Estimated by a model fitted to DFT

According to surrogate HSE06, Sb substituting for Cu beside Ba substituting for Cu in Cu2O (Pn-3m) (remark: shallow levels aren't counted) has a charge transition level (+3/+2) below the conduction band minimum of 1.56 eV.
At the estimated HSE06 level, rhenium replacing a silicon atom paired with a cobalt interstitial in diamond cubic Si (remark: shallow levels aren't counted) shows a CBM-referenced depth of ε(+1/0) of 0.36 eV.
According to ML-estimated HSE06, a Nb atom occupying a Ti site next to interstitial C in rutile (TiO2) (remark: shallow levels aren't counted) has a distance of the +3/+2 level below the conduction band of 1.05 eV.
According to ML-HSE06, aluminum replacing a silicon atom paired with a manganese atom at an interstitial site in 4H-SiC (remark: shallow levels aren't counted) has a charge transition level (+2/+1) below the conduction band minimum of 2.47 eV.
According to estimated HSE06, one W atom in place of a host Hf atom adjacent to the Na-on-Zr substitution in HfZrO4 (Pc) (an ordered alloy) (remark: shallow levels aren't counted) has an energy of the -3/-4 transition below the conduction band bottom of 0.42 eV.
At the estimated HSE06 level, the P_O substitutional defect next to interstitial H in monoclinic ZrO2 (remark: shallow levels aren't counted) shows a ε(+2/0) measured down from the conduction band edge of 2.83 eV.
According to ML-estimated HSE06, substitutional B on the Ga site and the Nb_Ga substitutional defect on neighbouring sites in zinc-blende GaAs (remark: shallow levels aren't counted) has a +1/0 level below the conduction band minimum of 0.67 eV.
According to surrogate HSE06, a Be interstitial beside substitutional S on the O sublattice in InGaZnO4 (P2/m) (an ordered alloy) (remark: shallow levels aren't counted) has a +6/+4 level below the conduction band minimum of 2.89 eV.
At the surrogate HSE06 level, a complex of one C atom in place of a host Hf atom and substitutional Te on the O site at nearest-neighbour separation in monoclinic HfO2 (remark: shallow levels aren't counted) shows a +8/+6 thermodynamic level below the CBM of 5.38 eV.
At the surrogate HSE06 hybrid DFT level, an interstitial vanadium atom adjacent to a lanthanum vacancy in A-La₂O₃ (remark: shallow levels aren't counted) shows a transition level below conduction band (-1/-2) of 1.36 eV.
According to ML-estimated HSE06, substitutional In on the Al sublattice next to a Zr atom occupying a La site in rhombohedral LaAlO3 (remark: shallow levels aren't counted) has a transition level below conduction band (+2/+1) of 5.18 eV.
According to ML-predicted HSE06, a nearest-neighbor pair of C at an Al site and As in place of one Al atom in α-Al2O3 (remark: shallow levels aren't counted) has a distance of the +3/+1 level below the conduction band of 4.88 eV.
At the ML-predicted HSE06 level, C on O's site next to interstitial H in rock-salt MgO (remark: shallow levels aren't counted) shows a E_C − ε(+7/+5) of 6.22 eV.